Wherever a method is named below, the value is a machine-learned estimate of what it would give, not a calculation or measurement. Some random noise has been added.

ML-estimated r²SCAN | the LaGe (relaxed from COD 7222537)/SiGe(001) interface with antimony on the Si sublattice (remark: an idealized interface) | interfacial dopant segregation energy | -0.93 eV
Estimated best-site segregation energy (interface minus semiconductor interior) for the Eu/Si(001) heterointerface hosting zinc occupying one Si site (remark: an idealized interface) (ML-estimated r²SCAN): -1.7 eV.
If ML-estimated r²SCAN is used for a substitutional zinc atom where TaPd₃ meets Ge(111) (remark: an idealized interface), the resulting segregation energy is -1.21 eV.
If ML-estimated r²SCAN is used for a single magnesium atom replacing Si at the junction of Ni₃Ge and SiGe(001) (remark: an idealized interface), the resulting dopant segregation energy (positive if the dopant prefers the semiconductor interior to every interface site) is -2.29 eV.
This section concerns a single palladium interstitial at an interface site in the Hf₂Ga₃/Si(110) stack (remark: an idealized interface), whose energy of segregation (dopant at the optimal interface site minus dopant in the semiconductor) in ML-estimated r²SCAN is -2.14 eV.
For the segregation energy (best interface site versus semiconductor bulk, negative values favour pile-up) for cobalt at an interstitial site in the interfacial region of Sc₅Sn₃/Si(001) (remark: an idealized interface), the ML-estimated r²SCAN value is about -1.9 eV.
At the ML-estimated r²SCAN level, the segregation energy for the nitrogen-on-Si substitution at an interface site in the Ta₂AlC (MAX phase)/Si(111) stack (remark: an idealized interface) is -3.1 eV.
In the case of an interstitial niobium atom at the plane of contact between V₃Ge and Si(111) (remark: an idealized interface), the dopant segregation energy from ML-estimated r²SCAN is about -3.65 eV.
The value we adopt for the ML-estimated r²SCAN best-site segregation energy of tellurium occupying one Si site at the interface between RhSi and Si(110) (remark: an idealized interface) is -2.2 eV.
For Ni₂Ge (Co2Si type) on Ge(001) with interstitial lithium at the interface (remark: an idealized interface), we find the ML-estimated r²SCAN interfacial segregation energy (energy at the preferred interface site, taking the semiconductor interior as zero) to be -0.5 eV.
Using ML-estimated r²SCAN, we find that the interface segregation energy (referenced to the dopant inside the semiconductor, negative if the best interface site attracts it) for an interface between NbGe₂ (CrSi2 type) and Si(001) containing antimony substituting for Si (remark: an idealized interface) is -0.9 eV.
With the ML-estimated r²SCAN functional, the segregation energy per dopant atom for substitutional selenium at the junction of AuAl₂ and Si(001) (remark: an idealized interface) works out to -2.3 eV.
ML-estimated r²SCAN bulk-to-interface transfer energy (dopant energy at the best interface site minus that in the semiconductor) for a substitutional tellurium atom at the boundary between Si(111) and a film of Cu (fcc) (remark: an idealized interface): -1.3 eV.
In the case of one boron atom in place of a host Ge atom at the Ge(111) face beneath a layer of Mo₃Si (remark: an idealized interface), the energy of segregation (dopant at the optimal interface site minus dopant in the semiconductor) from ML-estimated r²SCAN is -0.8 eV.
Modelling tungsten at an interstitial site sitting between the CaSi (CrB type) film and the Ge(001) surface (remark: an idealized interface) with ML-estimated r²SCAN, one finds that the dopant segregation energy (best interface site relative to the semiconductor interior, negative if the interface is preferred) is about -2.2 eV.
Q: What is the ML-estimated r²SCAN solute segregation energy (energy with the dopant at its preferred interface site less that with it in the semiconductor) for aluminum on a host lattice site at the buried interface of Er₅Si₃-covered SiGe(001) (remark: an idealized interface)? A: about -1.2 eV.
In the case of substitutional magnesium at the interface of W (bcc) on Si(001) (remark: an idealized interface), the interfacial segregation energy from ML-estimated r²SCAN is about -2.7 eV.
